Learned estimates of DFT results for real and hypothetical materials (not calculations)

When K$_{3}$MnCl$_{6}$ (P2$_{1}$/c, #14) is calculated with ML-DFT-HSE06, the estimated E$_{g}$ is 1.89 eV.
We ran ML-DFT-HSE06 on ErAgTeS (Cmm2, #35) (remark: 4f levels left out) and found that its estimated E$_{g}$ is 1.56 eV.
We ran ML-DFT-HSE06 on ordered CuI$_{0.75}$Br$_{0.25}$ (Pm, #6) and found that its estimated E$_{g}$ is 2.53 eV.
We ran ML-GW (G0W0 from HSE06) on Hg3SeTe2 (R-3) and found that its estimated E$_{g}$ is 0.43 eV.
We ran ML-DFT-HSE06 on Na$_{2}$Mn$_{2}$(C$_{2}$O$_{4}$)(PO$_{3}$)$_{2}$·2H$_{2}$O (C2/c, #15) and found that its estimated E$_{g}$ is 4.59 eV.
When Nb$_{12}$Al$_{3}$As$_{3}$Rh$_{4}$S$_{12}$ (C2/m, #12) is calculated with ML-DFT-HSE06, the estimated E$_{g}$ is 0.00 eV.
When Mg$_{4}$Mn$_{2}$Be$_{2}$SiSe$_{12}$ (F-43m, #216) is calculated with ML-DFT-HSE06, the estimated E$_{g}$ is 0.06 eV.
When RaCuMg$_{30}$O$_{32}$ (P4/mmm, #123) is calculated with ML-DFT-HSE06, the estimated E$_{g}$ is 3.41 eV.
When NaCaMoO$_{4}$ (Imma, #74) is calculated with ML-DFT-HSE06, the estimated E$_{g}$ is 2.06 eV.
We ran ML-DFT-HSE06 on ZrGeF$_{8}$ (R-3, #148) and found that its estimated E$_{g}$ is 8.04 eV.
We ran ML-DFT-HSE06 on KLiCdO2 (C2/m) and found that its estimated E$_{g}$ is 2.71 eV.
We ran an ML model of an optimally tuned hybrid with spin-orbit coupling on Ag$_{2}$Zn$_{2}$GeSnTe$_{6}$ (P2$_{1}$, #4) and found that its estimated E$_{g}$ is 1.16 eV.
When NiPu$_{2}$O$_{8}$ (C2/m, #12) is calculated with ML-DFT-HSE06, the estimated E$_{g}$ is 2.15 eV.
We ran ML-DFT-HSE06 on Ca$_{2}$ScRhO$_{6}$ (P-1, #2) and found that its estimated E$_{g}$ is 0.90 eV.
When Cs$_{3}$U$_{2}$H$_{6}$PtBr$_{24}$ (R3m, #160) is calculated with ML-DFT-HSE06, the estimated E$_{g}$ is 2.07 eV.
We ran ML-DFT-HSE06 on Li$_{8}$Mn$_{8}$In$_{9}$SbTe$_{24}$ (I-4m2, #119) and found that its estimated E$_{g}$ is 1.05 eV.
When Cd$_{5}$(VO$_{4}$)$_{3}$Cl (P6$_{3}$/m, #176) is calculated with ML-DFT-HSE06, the estimated E$_{g}$ is 4.46 eV.
We ran ML-DFT-HSE06 on ZnWF$_{6}$ (R-3, #148) and found that its estimated E$_{g}$ is 2.10 eV.
We ran ML-DFT-HSE06 on Cr$_{7}$TcAg$_{16}$ (P-6m2, #187) and found that its estimated E$_{g}$ is 0.00 eV.
We ran ML-DFT-HSE06 on Cd$_{2}$Ga$_{4}$GeSiP$_{8}$ (P-42m, #111) and found that its estimated E$_{g}$ is 1.76 eV.
We ran ML-DFT-HSE06 on Tl$_{2}$Ga$_{2}$TeO$_{6}$ (C2/m, #12) and found that its estimated E$_{g}$ is 2.55 eV.
When Y2TiZnCrBi2O12 (P3) is calculated with ML-DFT-HSE06, the estimated E$_{g}$ is 1.91 eV.
When Rb$_{8}$Hg$_{4}$InVSi$_{2}$Te$_{16}$ (P-42m, #111) is calculated with ML-DFT-HSE06, the estimated E$_{g}$ is 1.14 eV.
We ran ML-DFT-HSE06 on Sc$_{3}$Mn$_{6}$Al$_{2}$ZnC$_{6}$ (Pm, #6) and found that its estimated E$_{g}$ is 0.00 eV.
We ran ML-GW (G0W0 from HSE06) on K$_{4}$ZrO$_{4}$ (Aem2, #39) and found that its estimated E$_{g}$ is 6.11 eV.
We ran ML-DFT-HSE06 on C$_{28}$H$_{22}$Cd$_{3}$O$_{20}$P$_{4}$ (P-1, #2) and found that its estimated E$_{g}$ is 4.24 eV.
We ran ML-G0W0 with spin-orbit coupling on ordered CdSe$_{0.75}$S$_{0.25}$ (Pmm2, #25) and found that its estimated E$_{g}$ is 1.72 eV.
We ran ML-DFT-HSE06 on Cs$_{2}$LiAlH$_{6}$ (P-3m1, #164) and found that its estimated E$_{g}$ is 3.73 eV.
We ran ML-DFT-HSE06 on NaAgGa$_{2}$Te$_{4}$ (I-42m, #121) and found that its estimated E$_{g}$ is 0.83 eV.
We ran ML-DFT-HSE06 on HfV2O7 (P63/m) and found that its estimated E$_{g}$ is 4.40 eV.
We ran ML-DFT-HSE06 on YGaTe$_{3}$ (Cmc2$_{1}$, #36) and found that its estimated E$_{g}$ is 1.06 eV.
We ran ML-DFT-HSE06 on Hg$_{2}$CdZnSeTe$_{3}$ (P2$_{1}$, #4) and found that its estimated E$_{g}$ is 0.80 eV.